A fitted model's guesses for materials that may not exist

ML-DFT-r2SCAN run on Sr₃InAl₃ in C2/m finished: predicted energy band gap = 0.00 eV
ML-r2SCAN+D4 run on BaAg₂SiSe₄ in I4̄2m finished: predicted energy band gap = 0.73 eV